| Crystal | Theory | Remark | Young's modulus [GPa] |
|---|---|---|---|
| non-crystalline Fe₅₀P₃₂Si₁₈ | ML-r2SCAN | a learned potential made the glass; the modulus is about 15% above a fully relaxed glass's | 168 |
| non-crystalline Si₀.₅₆B₀.₃₂Ca₀.₁₂O₁.₅₇N₀.₁ | ML-r²SCAN+rVV10 | a learned potential made the glass | 58 |
| non-crystalline Si₀.₆₃B₀.₃₁Al₀.₀₆O₁.₂₅₃N₀.₃₇₄ | ML-r²SCAN+rVV10 | a learned potential made the glass | 81 |
| non-crystalline Al₀.₇₈Si₀.₁₂Hf₀.₁O₀.₆₄₄N₀.₆₄₄ | ML-r²SCAN+rVV10 | a learned potential made the glass | 191 |
| non-crystalline 41.7TiO₂-39.3SiO₂-19La₂O₃ (mol%) | ML-r²SCAN+rVV10 | a learned potential made the glass | 86 |
| amorphous Ta93Hf7 oxide | ML-r²SCAN+rVV10 | a learned potential made the glass | 95 |
| non-crystalline Sb₂₆Si₇S₃₀Te₃₇ | ML-r²SCAN+rVV10 | a learned potential made the glass | 18 |
| non-crystalline As₄₆Si₁₉Te₃₅ | ML-r²SCAN+rVV10 | a learned potential made the glass | 23 |
| non-crystalline 53.8ZrO₂-38.7HfO₂-7.5La₂O₃ (mol%) | ML-r²SCAN+rVV10 | a learned potential made the glass | 131 |
| amorphous Si84B16 oxynitride with 50% N | ML-r²SCAN+rVV10 | a learned potential made the glass | 146 |
| non-crystalline Ga₅₂Se₄₈ | ML-r²SCAN+rVV10 | a learned potential made the glass | 51 |
| amorphous Si61Ca39 oxynitride with 22% N | ML-r²SCAN+rVV10 | a learned potential made the glass | 90 |
| non-crystalline Sb₂₆Sn₇Te₆₇ | ML-r²SCAN+rVV10 | a learned potential made the glass | 22 |
| non-crystalline 46.4Nb₂O₅-35.5B₂O₃-18.2TiO₂ (mol%) | ML-r²SCAN+rVV10 | a learned potential made the glass | 61 |
| non-crystalline 86.4SiO₂-9.1La₂O₃-4.5B₂O₃ (mol%) | ML-r²SCAN+rVV10 | a learned potential made the glass | 60 |
| non-crystalline Zr₅₂Si₃₀N₁₈ | ML-r2SCAN | a learned potential made the glass; the modulus is about 15% above a fully relaxed glass's | 151 |
| non-crystalline 51.8Al₂O₃-23.7Ta₂O₅-24.6HfO₂ (mol%) | ML-r²SCAN+rVV10 | a learned potential made the glass | 136 |
| non-crystalline 83.7SiO₂-9.9B₂O₃-6.4Al₂O₃ (mol%) | ML-r²SCAN+rVV10 | a learned potential made the glass | 60 |
| non-crystalline 79SrO-21HfO₂ (mol%) | ML-r²SCAN+rVV10 | a learned potential made the glass | 62 |
| amorphous Nb82Bi18 oxide | ML-r²SCAN+rVV10 | a learned potential made the glass | 63 |
| amorphous Ge11Sb89 | ML-r²SCAN+rVV10 | a learned potential made the glass | 33 |
| a-Co₇₆Hf₁₂Si₇B₅ | ML-r2SCAN | a learned potential made the glass; the modulus is about 15% above a fully relaxed glass's | 154 |
| non-crystalline C₅₈H₂₃Cu₉O₁₀ (density 1.950 g/cm³) | ML-r²SCAN+rVV10 | a learned potential made the glass | 116 |
| non-crystalline B₁₄Si₁₂Se₄₃S₃₁ | ML-r²SCAN+rVV10 | a learned potential made the glass | 13 |
| non-crystalline Si₀.₉₁Mg₀.₀₉O₀.₆₀₅N₀.₈₇ | ML-r²SCAN+rVV10 | a learned potential made the glass | 179 |
| non-crystalline 83.3GeO₂-11.1Ta₂O₅-5.6HfO₂ (mol%) | ML-r²SCAN+rVV10 | a learned potential made the glass | 58 |
| non-crystalline Hf₄₂H₅₈ (density 2.115 g/cm³) | ML-r²SCAN+rVV10 | a learned potential made the glass | 141 |
| amorphous Si47Co32Sr21 oxide | ML-r²SCAN+rVV10 | a learned potential made the glass | 64 |
| amorphous Ba52Sr37Zr11 oxynitride with 31% N | ML-r²SCAN+rVV10 | a learned potential made the glass | 41 |
| non-crystalline Ge₉₁H₉ (density 2.139 g/cm³) | ML-r²SCAN+rVV10 | a learned potential made the glass | 84 |
| amorphous Hf89Te11 oxide | ML-r²SCAN+rVV10 | a learned potential made the glass | 133 |
| non-crystalline 56.5In₂O₃-17.4Al₂O₃-26.1SiO₂ (mol%) | ML-r²SCAN+rVV10 | a learned potential made the glass | 105 |